Estimated by a model fitted to DFT

| Crystal | System | Method | Remark | Result |
|---|---|---|---|---|
| 4H-SiC | Sn substituting for Si beside S replacing a C atom | ML-estimated HSE06 | - | neutral-state association energy 0.12 eV |
| ferroelectric orthorhombic HfO2 | complex of interstitial Be and interstitial H | ML-HSE06 | shallow levels aren't counted | transition level above valence band (+3/+1) 3.49 eV |